Nd3TaO4S3 (Pna21, #33); ML-r²SCAN shifted to the HSE06 gap; birefringence at long wavelengths 0.05
PdZr7W16O64 (R3); ML-r²SCAN shifted to the HSE06 gap; birefringence at long wavelengths 0.006
CaAl3Zn5S9 (P-1, #2); ML-r²SCAN shifted to the HSE06 gap with spin–orbit coupling; birefringence at long wavelengths 0.06
PbWO4 (I41/a); ML-r²SCAN shifted to the HSE06 gap; birefringence at long wavelengths 0.05
C4GaIr2O10 (Cmc21); ML-r²SCAN shifted to the HSE06 gap; birefringence at long wavelengths 0.3
LiGaF4 (Cmcm, #63); ML-r²SCAN shifted to the HSE06 gap; birefringence at long wavelengths 0.017
Al3SbAs2P2 (Pmmm, #47); ML-r²SCAN+rVV10 shifted to the HSE06 gap; birefringence at long wavelengths 0.14
Rb3AlF6 (R3, #146); ML-r²SCAN shifted to the HSE06 gap; birefringence at long wavelengths 0.0016
HgPbPF (P4/nmm, #129); ML-r²SCAN shifted to the HSE06 gap; birefringence at long wavelengths 0.5
Ag2AuNpCl8 (P-1, #2); ML-r²SCAN+rVV10 shifted to the HSE06 gap; birefringence at long wavelengths 0.4
AgLa3Se5 (C2/m, #12); ML-r²SCAN+rVV10 shifted to the HSE06 gap; birefringence at long wavelengths 0.06
C14H24Cl2Nb4O10 (P-1, #2); ML-r²SCAN+rVV10 shifted to the HSE06 gap; birefringence at long wavelengths 0.15
Cs2Ca4SiAs2 (P-1, #2); ML-r²SCAN shifted to the HSE06 gap; birefringence at long wavelengths 0.11
La2GaYO6 (C2/m); ML-r²SCAN shifted to the HSE06 gap; birefringence at long wavelengths 0.05
Zn2In2Ge2Au2O11 (I212121, #24); ML-r²SCAN shifted to the HSE06 gap; birefringence at long wavelengths 0.18
K3NaCe2O6 (C2/m, #12); ML-r²SCAN shifted to the HSE06 gap; birefringence at long wavelengths 0.12